# Estimates from a network trained on simulations for materials that may not exist

compound  space group  system  functional  remark  result
amorphous Y50Si42Mg8 oxide  -  -  ML-DFT-r2SCAN  a learned potential made the glass  formation energy -3.39 eV per atom
La7Po8  No. 225  lanthanum–polonium anti-site defect pair, charge: 0  ML-DFT-r2SCAN  -  formation energy of a pair of neighbouring anti-site defects 5.14 eV